A fitted model's guesses for known or invented materials:

Crystal & Symmetry & Functional & Remark & Minimum lattice thermal conductivity [W/(m K)] \\
\hline
hexagonal Nb6CuSb2 & P-62m & ML-r2SCAN & probably metallic, and in good metals electrons carry most of the heat & 0.89 \\
monoclinic In18Ga2Ag14Sb3Pd3 & C2/m & ML-r2SCAN & probably metallic, and in good metals electrons carry most of the heat & 0.455 \\
monoclinic Hf2CuP & P21/m & ML-r2SCAN & probably metallic, and in good metals electrons carry most of the heat & 0.95 \\
hexagonal SrGaSi & P-6m2 & ML-r2SCAN & probably metallic, and in good metals electrons carry most of the heat & 0.799 \\